Values estimated by a neural network for possibly hypothetical materials.

We ran ML-r2SCAN+U on MoAl2O6 (Cm) and found that its formation energy from the elements is -2.68 eV/atom.
We ran ML-DFT-r2SCAN on the a-SiO2/a-HfO2 interface with Cs–Te oxide interlayer (cation ratio 75:25) (remark: a learned potential made the glass; this method failed a lab check; the HfO2 is largely crystalline) and found that its ΔVth is -1.826 V.
When Ta3YO9 (Pnma) is calculated with ML-DFT-r2SCAN, the me* is 1.14 m₀.
We ran an ML model of a dielectric-dependent hybrid with spin–orbit coupling on the BiScO3/SrSnO3 heterojunction on a (001) PbZr0.5Ge0.5O3 substrate (remark: this method failed a lab check) and found that its valence band offset (BiScO3 relative to SrSnO3) is 1.49 eV.